| crystal | symmetry | system | method | remark | result |
|---|---|---|---|---|---|
| Se-As-S glass (35 at.% As and 22 at.% S, balance Se) | - | - | ML-r²SCAN+D3 | a learned potential made the glass | estimated gap without tail states 1.8 eV |
| aluminum silicon hafnium oxide glass (Al₀.₆₅Si₀.₂₅Hf₀.₁O₁.₆₇₅) | - | - | ML-r²SCAN | a learned potential made the glass | static dielectric constant 8 |
| Sn | I4₁/amd | dilute Bi impurity | ML-r²SCAN | - | heat of solution from its element 0.2 eV |
| Ca5Hg3O8 | P-1 | - | ML-r²SCAN+U and HSE06 | - | electronic permittivity 4.0 |
| MnPSe3 | C2/m | - | ML-r²SCAN+rVV10 and PBEsol+U | - | static dielectric constant 11 |
| intermetallic Ca₆YZr₂Zn₂₁ | Cmmm | - | ML-r²SCAN | - | plasma frequency 3.1 eV |
| PaSe5 | Cmcm | Se and Pa on each other's sites, charge: 0 | ML-r²SCAN+rVV10 | - | energy to exchange two nearby atoms 2.6 eV |
| magnesium iridium carbide Mg₂Ir₆C | P4/mmm | - | ML-r²SCAN | - | plasma frequency 4.7 eV |
| cubic RbCl (100) grown on cubic FeSi (110) | - | - | ML-r²SCAN+rVV10 | this method failed a lab check | work of separation 0.4 J/m² |
| iron tantalum oxide Fe₃Ta₂O₈ | C2/c | neutral vacancy on the Ta sublattice, Ta-rich | ML-r²SCAN | - | formation energy 7.1 eV |
| rhombohedral Al₄C₃ (0001)/rhombohedral AgScO₂ (0001) stack | - | - | ML-r²SCAN+rVV10 with HSE06 band edges | - | valence offset (film less substrate) -0.3 eV |
| P63/mmc Ti(10-11) on Fm-3m Na2S(110), fit 2 | - | - | ML-r²SCAN+rVV10 with HSE06 band edges | this method failed a lab check | electron barrier 0.1 eV |
| Si₂₃.₃Sr₉.₈Al₇.₈O₄₀.₇N₁₈.₃ glass | - | - | ML-r²SCAN | a learned potential made the glass | formation energy -2.5 eV/atom |
| osmium phosphide OsP₂ | Pnnm | - | ML-r²SCAN | without LO-TO splitting | highest zone-center phonon 527 cm-1 |
| monolayer HfS₂/Al (110) interface | - | - | ML-r²SCAN+rVV10 with HSE06 band edges | this method failed a lab check | electron barrier 0.3 eV |
| La₆Ga₂P₇N | P3m1 | - | ML-r²SCAN+rVV10 | - | estimated band gap 0.1 eV |
| orthorhombic Sr₂Sn (100)/CaAs₂S₆ (10-12) [P-31m] stack | - | - | ML-r²SCAN+rVV10 with HSE06 band edges | - | valence offset (film less substrate) 1.5 eV |
| GeSi2As4 | I-42m | Si migration by the interstitial mechanism, charge: 2, path: the easiest | ML-HSE06 on a learned potential's paths | - | migration barrier 0.8 eV |
| interface of β-Ga₁.₂₅Al₀.₇₅O₃ with β-Al₁.₂₅In₀.₅Ga₀.₂₅O₃, strained to β-In₀.₂₅Ga₁.₇₅O₃ (010) | - | - | an ML model of a dielectric-dependent hybrid + spin-orbit coupling | this method failed a lab check | electron barrier from the first layer into the second -0.3 eV |
| 2L-MoNCl | - | - | ML-r²SCAN+rVV10 | this method failed a lab check | work of separation 0.29 J/m² |
| LiAsH₂S₂ | C2/m | - | ML-r²SCAN+D4 | - | bulk modulus 13 GPa |
| intermetallic Sc₂IrIn | Fm-3m | - | ML-r²SCAN+rVV10 | - | estimated band gap 0.0 eV |
| Ta2PbS3O3 | Pm | - | ML-r²SCAN | - | hole mass 1.0 m_e |
| Fe (110)–RuB₂ (110) interface | - | - | ML-r²SCAN+rVV10 | this method failed a lab check | work of separation 4.6 J/m² |